Estimated by a model fitted to DFT

| crystal | method | remark | work of separation (WoS) [J/m^2] |
|---|---|---|---|
| P6$_{3}$/mmc Mg (0001) on top of Fm$\bar{3}$m K$_{2}$Pt (111) | ML-r2SCAN+rVV10 | this method failed a lab check: work of separation | 0.62 |
| P2$_{1}$2$_{1}$2 Pd$_{7}$Se$_{4}$ (010) on top of R$\bar{3}$c RhF$_{3}$ (01$\bar{1}$2) | ML-r2SCAN+rVV10 | this method failed a lab check: work of separation | 1.4 |